At the ML-DFT (r2SCAN) level, Cu₅Na in P6/mmm shows a bulk resistivity at room temperature of 4.16 μΩ-cm. At the ML-hybrid DFT (HSE06) level, the Pu₂Na₄As₆Se₁₅ (301) surface in C222 (from the bulk band edges) shows an ionization potential of 5.63 eV.